La₃IrIn₄ (space group P4/mmm)
functional: ML-r2SCAN meta-GGA
plasmonic quality −ε1/ε2 at 633 nm: 0.2

NaY₂₀Tl₃Se₄O₁₂ (space group P4/mmm)
functional: ML-r2SCAN meta-GGA
mean sound speed: 3.2 km/s